# ML estimates for known or invented materials

- trigonal Tl4Co2Sn3Bi19Pd6 (space group P-31c): ML-r2SCAN+rVV10 shear modulus 18.8 GPa
- triclinic Li2CoU2(C2O4)6·4H2O (space group P-1): ML-r2SCAN+U hole mass 16.8 m_e
- orthorhombic BaB2Se4 (space group Cccm), potassium dopant on a barium site (KBa): ML-HSE (remark: further charges may be stable) transition level above valence band (0/-1) 0.18 eV
- Al0.6875Ga0.3125N/In0.0625Al0.9375N on GaN(0001): ML-HSE06 + spin-orbit coupling (remark: this method failed a lab check) electron barrier from the first layer into the second 0.15 eV
- ScPt3 in contact with ZnSe (001): ML-r2SCAN with HSE06 band edges (remark: this method failed a lab check) electron barrier 0.99 eV
- MnCl (space group P63mc): ML-r²SCAN electronic permittivity 3.78
- tetragonal SeLaPo4 (space group P4/mmm): ML-HSE predicted band gap 0.00 eV
- Ca2MgIn3 (space group P-3m1), (10-13) surface: ML-r²SCAN surface energy 0.68 J/m²
- rhombohedral ZrTa3Mn4 (space group R3m): ML-r²SCAN bulk modulus 165 GPa
- tetragonal GeO2 (100) with a rhombohedral MgPdF6 (0001) overlayer: ML-r2SCAN+rVV10 with HSE06 band edges valence offset (film less substrate) -1.09 eV
- tetragonal BaAg6Sn2 (space group P4/mmm), (1 1 2) slab: ML-r2SCAN+rVV10 surface energy 0.93 J/m²
- BaMgZnAs2 (space group P3m1): ML-r²SCAN bulk modulus 51.5 GPa